Estimates, from a fitted model

# ML-estimated melting point T_m [K]; ML-estimated volume modulus [GPa]
Al2Si 950 77
AgSb2 720 60
Sm25.7La0.3Ru8In9 1100 61
In1.95Sn0.05O3.021 2000 177
Co2S3 (cobaltic sulfide) 1300 104
WMn 2200 243
K2TcCl6 (potassium hexachlorotechnetate(IV)) 830 17.5
Mg3Eu2F10 1400 74
Sr2MgB6O12 (R-3) 1300 74
NdSb3As4 970 57
Hg2Ba2K2Se5 1100 26.0
LaK2I5 820 13.7
MnSbIn 820 38.6
Al2Mo 1900 157
CaBa2Se3 2000 43.1
ScEr 1700 49.2
Sc2Ge2Se3 1400 60
Gd0.25Y0.75H0.92S2 1200 54
I6Tl2W 730 15.6
EuInO3 2100 167
V3Zr4 1500 102
Cd2Eu 1000 38.0
ZrBr4 590 10.6
Y2Se5 1400 55
Pt3K2Se4 1100 22.1
Fe2TiGe 1800 197
RbVAg2Se4 930 22.3
Al2BaSiSe6 1300 35.8
H4SAs2C 400 8.7
Fe1.0185Cr0.0315Te 1200 32.5
GaTa2 2100 193
HfBr4 680 11.7